Rough figures, taken from calculations and perturbed at random.

Based on approximate hybrid DFT (HSE06), the binding energy (neutral pair from neutral constituents, isolated defects minus complex) for Ge_Si–O_C in 4H-silicon carbide is estimated at about 0.39 eV.
Checked the approximate hybrid DFT (HSE06) binding energy (neutral pair from neutral constituents, isolated defects minus complex) for B_Ge–Si_Ge in diamond-cubic germanium (Fd-3m) and got about 0.04 eV.
[approximate hybrid DFT (HSE06)] The binding energy (neutral pair from neutral constituents, isolated defects minus complex) for B_C–P_C in 4H-silicon carbide is about 3.39 eV.
With the approximate hybrid DFT (HSE06) functional, the binding energy (neutral pair from neutral constituents, isolated defects minus complex) for Hf on La's site next to Hf on La's site in hexagonal La2O3 (P-3m1) (remark: a level of Hf_La(0) may be missing) works out to about 1.2 eV.
Note that the approximate hybrid DFT (HSE06) binding energy (neutral pair from neutral constituents, isolated defects minus complex) for Hf_Al–Y_Al in alpha-aluminium oxide is 0.37 eV.
Approximate hybrid DFT (HSE06) | C on Ga's site next to Cd on Ga's site in wurtzite GaN (P63mc) | binding energy (neutral pair from neutral constituents, isolated defects minus complex) | about 4.0 eV
Q: What is the approximate hybrid DFT (HSE06) binding energy (neutral pair from neutral constituents, isolated defects minus complex) for Li_Zn–Mg_Zn in IGZO (P2/m, ordered arrangement of the alloy atoms)? A: about 0.4 eV.
What does approximate hybrid DFT (HSE06) give for the binding energy (neutral pair from neutral constituents, isolated defects minus complex) of C on S's site next to Re on Mo's site in 2H-MoS2 (P63/mmc) (remark: the donor level of Re_Mo is probably too deep)? about 0.91 eV.
If approximate hybrid DFT (HSE06) is used for Al on Ga's site next to F on O's site in β-Ga2O3 (C2/m), the resulting binding energy (neutral pair from neutral constituents, isolated defects minus complex) is 0.4 eV.
